crystal  space group  theory  remark  result
Zr4Sn3GeS16  P-1  ML-PBE0  without LO-TO splitting  highest phonon wavenumber at q = 0 (without LO–TO splitting) 402 cm-1
CaSbO2Cl  P21/m  ML-r²SCAN  -  m_e* 0.9 m0